Estimated by a model fitted to DFT

With ML-predicted r²SCAN+rVV10, we obtain for the SrPd2(110) (Fd-3m)/BaTiO3(11-20) (R3m) interface (remark: this method failed a lab check: work of separation) a separation work of 1.32 J/m².
Calculations on the RuO2(110) (P4_2/mnm)/AuI(001) (P4_2/ncm) interface with ML-predicted r²SCAN+rVV10 (remark: this method failed a lab check: work of separation) yield a separation work of 0.39 J/m².
With ML-predicted r²SCAN+rVV10, we obtain for the Al(110) (Fm-3m)/Ru(10-10) (P6_3/mmc) interface a separation work of 4.24 J/m².
Calculations on the KZnF3(110) (Pm-3m)/LaOF(100) (P4/nmm) interface with ML-predicted r²SCAN+rVV10 yield a separation work of 0.79 J/m².
Calculations on Pnma Ni2Ge(100) on Pnma Sb2S3(100) with ML-predicted r²SCAN+rVV10 (remark: this method failed a lab check: work of separation) yield a separation work of 0.98 J/m².
With ML-predicted r²SCAN+rVV10, we obtain for the Rh2P(110) (Fm-3m)/NaCl(100) (Fm-3m) interface (remark: this method failed a lab check: work of separation) a separation work of 0.44 J/m².
With ML-predicted r²SCAN+rVV10, we obtain for the Ti2AlC(0001) (P6_3/mmc)/Sr2NBr(10-14) (R-3m) interface (remark: this method failed a lab check: work of separation) a separation work of 0.92 J/m².
With ML-predicted r²SCAN+rVV10, we obtain for the Re(0001) (P6_3/mmc)/Tb(0001) (P6_3/mmc) interface a separation work of 3.68 J/m².